Estimates from a network trained on simulations for possibly hypothetical materials (not calculations):

crystal; symmetry; method; result
orthorhombic GdF3; -; ML-r2SCAN; bulk modulus 113 GPa
C7H12N4O3S(001) surface; P21; ML-RPBE; DFT-RPBE adsorption energy E_ads of C 4.68 eV